{"formula": "copper(I) iodide (11-20) (P6_3mc) on a beryllium telluride (110) (F-43m) substrate", "xc": "ML-r2SCAN+rVV10 with HSE06 band edges", "conduction offset (film less substrate) [eV]": 0.13}
{"formula": "hafnium disulfide (0001) (P-3m1) on a calcium oxide (100) (Fm-3m) substrate", "xc": "ML-r2SCAN+rVV10 with HSE06 band edges", "conduction offset (film less substrate) [eV]": -4.21}
{"formula": "lanthanum copper oxysulfide (101) (P4/nmm) on a boron arsenide (111)B (F-43m) substrate", "xc": "ML-r2SCAN+rVV10 with HSE06 band edges", "conduction offset (film less substrate) [eV]": 0.01}
{"formula": "barium zirconate (110) (Pm-3m) on a platinum diarsenide (100) (Pa-3) substrate", "xc": "ML-r2SCAN+rVV10 with HSE06 band edges", "conduction offset (film less substrate) [eV]": 0.98}
{"formula": "Immm LiC(101) on R-3m RbLaO2(0001)", "xc": "ML-r2SCAN+rVV10 with HSE06 band edges", "conduction offset (film less substrate) [eV]": -3.77}
{"formula": "CaGe2O5(100) (P-1) on a SrZrN2(10-14) (R-3m) substrate", "xc": "ML-r2SCAN+rVV10 with HSE06 band edges", "conduction offset (film less substrate) [eV]": 0.50}
{"formula": "ruthenium diselenide (100) (Pa-3) on a barium zirconate (110) (Pm-3m) substrate", "xc": "ML-r2SCAN+rVV10 with HSE06 band edges", "conduction offset (film less substrate) [eV]": -1.76}
{"formula": "I4/mcm TlInSe2(110) on P63/mmc MoTe2(0001), fit 2", "xc": "ML-r2SCAN+rVV10 with HSE06 band edges", "conduction offset (film less substrate) [eV]": 0.28}
{"formula": "zinc selenide (110) (F-43m) on a Ba3P2O8(0001) (R-3m) substrate", "xc": "ML-r2SCAN+rVV10 with HSE06 band edges", "conduction offset (film less substrate) [eV]": -5.18}
{"formula": "I4/mmm BaO2(001) on Pca21 PtGeSe(010)", "xc": "ML-r2SCAN+rVV10 with HSE06 band edges", "conduction offset (film less substrate) [eV]": 2.66}
{"formula": "zirconia(100) (P4_2/nmc) on a cadmium telluride (111)A (F-43m) substrate, fit 3", "xc": "ML-r2SCAN+rVV10 with HSE06 band edges", "conduction offset (film less substrate) [eV]": 1.44}
{"formula": "Cs2HgO2(001) (I4/mmm) on a lithium iodide (100) (Fm-3m) substrate", "xc": "ML-r2SCAN+rVV10 with HSE06 band edges", "conduction offset (film less substrate) [eV]": 1.03}
{"formula": "mercuric iodide (001) (P4_2/nmc) on a lanthanum nitride (100) (Fm-3m) substrate", "xc": "ML-r2SCAN+rVV10 with HSE06 band edges", "conduction offset (film less substrate) [eV]": -0.34}
{"formula": "ditellurium pentoxide (001) (P2_1) on a LaOS(201) (Cmce) substrate", "xc": "ML-r2SCAN+rVV10 with HSE06 band edges", "conduction offset (film less substrate) [eV]": -1.86}
{"formula": "praseodymium oxychloride (001) (P4/nmm) on an yttrium oxide (110) (Ia-3) substrate", "xc": "ML-r2SCAN+rVV10 with HSE06 band edges", "remark": "4f levels left out", "conduction offset (film less substrate) [eV]": -1.28}
{"formula": "TiPtGe(110) (F-43m) on a strontium metaniobate (010) (P2_1/c) substrate", "xc": "ML-r2SCAN+rVV10 with HSE06 band edges", "conduction offset (film less substrate) [eV]": 0.67}
{"formula": "OsAl2(001) (I4/mmm) on a germanium difluoride (100) (P2_12_12_1) substrate", "xc": "ML-r2SCAN+rVV10 with HSE06 band edges", "conduction offset (film less substrate) [eV]": -1.89}
{"formula": "Ba4Sb2O(001) (I4/mmm) on a ruthenium diarsenide (010) (Pnnm) substrate", "xc": "ML-r2SCAN+rVV10 with HSE06 band edges", "conduction offset (film less substrate) [eV]": 0.53}
{"formula": "copper indium telluride (103) (I-42d) on a barium bromide (001) (Pnma) substrate, fit 2", "xc": "ML-r2SCAN+rVV10 with HSE06 band edges", "conduction offset (film less substrate) [eV]": -2.17}
{"formula": "ruthenium ditelluride (100) (Pa-3) on an iron diarsenide (010) (Pnnm) substrate", "xc": "ML-r2SCAN+rVV10 with HSE06 band edges", "conduction offset (film less substrate) [eV]": -0.67}
{"formula": "cesium oxide (0001) (R-3m) on a strontium pyrotantalate (010) (Cmcm) substrate", "xc": "ML-r2SCAN+rVV10 with HSE06 band edges", "conduction offset (film less substrate) [eV]": 1.62}
{"formula": "vanadium tetrasulfide (11-1) (C2/c) on a lanthanum oxide (0001) (P-3m1) substrate", "xc": "ML-r2SCAN+rVV10 with HSE06 band edges", "conduction offset (film less substrate) [eV]": -2.36}
{"formula": "Ho2O2Se(01-11) (P-3m1) on a zinc selenide (110) (F-43m) substrate", "xc": "ML-r2SCAN+rVV10 with HSE06 band edges", "remark": "4f levels left out", "conduction offset (film less substrate) [eV]": 0.81}
{"formula": "C2/m BiSe2(100) on Pm-3m BaSnO3(100), fit 3", "xc": "ML-r2SCAN+rVV10 with HSE06 band edges", "conduction offset (film less substrate) [eV]": 0.56}